C3H6NNaO4 (space group P21/c) was studied in ML-r2SCAN+rVV10, where its shear modulus equals 9.7 GPa.
Within ML-hybrid DFT (HSE06), Na4Cu6Mg2As4Se13 (space group I-42m) is found to have an estimated band gap of 1.62 eV.
Ga4La24ScSn6Y3 (space group Immm) was studied in ML-DFT (r2SCAN), where its bulk modulus equals 40.3 GPa.
Within ML-r2SCAN+rVV10, the V(110)/monoclinic Ga2O3(100) interface (remark: this method failed a lab check) is found to have a work of separation of 2.44 J/m².
Within ML-DFT (r2SCAN), Bi2OSe2 (space group Ibam) is found to have a static dielectric constant of 90.
O8SiSn6 (space group C2/c) was studied in ML-r2SCAN0, where its formation energy equals -1.70 eV/atom.
Within ML-G0W0 with spin-orbit coupling, Al2Au2O5Ra2Sr (space group P1) is found to have an estimated band gap of 2.22 eV.
AlP(001) with a ZrVSi overlayer was studied in ML-r2SCAN with HSE06 band edges (remark: this method failed a lab check), where its electron barrier equals 0.50 eV.
Ge(001) with a RuGa overlayer was studied in ML-r2SCAN with HSE06 band edges (remark: this method failed a lab check), where its electron barrier equals 0.65 eV.
Cu(111) on SnO2(110) (rutile structure) was studied in ML-r2SCAN+rVV10 with HSE06 band edges, where its electron barrier equals -0.15 eV.
Within ML-r2SCAN+rVV10 with HSE06 band edges, the ZnAl2O4(100)/GaAs(110) heterojunction is found to have a valence offset (film less substrate) of -3.59 eV.
Ga9Li2 (space group P21/c) was studied in ML-DFT (r2SCAN) (remark: without LO-TO splitting), where its highest zone-center phonon frequency equals 326 cm-1.
Within ML-DFT (r2SCAN), paired Zn-on-Ti and Ti-on-Zn antisites in NTi2Zn (space group R3) (charge: 0) is found to have an energy to exchange two nearby atoms of 2.80 eV.
Within ML-r2SCAN+rVV10 with HSE06 band edges, a cubic NbN(100)/CaMoO4(001) stack (remark: this method failed a lab check) is found to have an electron barrier of 0.39 eV.
In on Cd's site in CdBeSe2 (space group I-42d) was studied in ML-hybrid DFT (HSE06) (remark: further charges may be stable), where its transition level above valence band (+1/0) equals 2.48 eV.
Ag2CrNi (space group P21/c) was studied in ML-r2SCAN+rVV10, where its formation energy equals 0.13 eV/atom.
Within ML-DFT (r2SCAN), the (111) surface of YHf3O (space group Pm-3m) is found to have a work function of 3.94 eV.
Within ML-hybrid DFT (HSE06), O8RbS2Sb (space group C2/m) is found to have a static dielectric constant of 16.1.
amorphous Zr-C-B (9 at.% C and 7 at.% B, balance Zr) was studied in ML-DFT (r2SCAN) (remark: a learned potential made the glass), where its density equals 6.33 g/cm³.
ErZrGa2 (space group I-4m2) was studied in ML-DFT (r2SCAN), where its shear modulus equals 55 GPa.
Within ML-r2SCAN with HSE06 band edges, Si(111) with an YSe overlayer (remark: this method failed a lab check) is found to have an electron barrier of 0.51 eV.
Within ML-r2SCAN+rVV10, KAl2Br7 (space group P21/c) is found to have a hole mass of 8.8 m_e.
B2CaGe14 (space group Cmmm) was studied in ML-r2SCAN, quasi-harmonic to first order, where its mean linear thermal expansion at 300 K by r2SCAN equals 7.8 10⁻⁶/K.
ordered ZnSiAs1.5P0.5 (space group C2) was studied in ML-r2SCAN+rVV10, where its mean lattice thermal conductivity with one isotope of each element at 300 K by the Boltzmann equation in r2SCAN equals 22.2 W/(m K).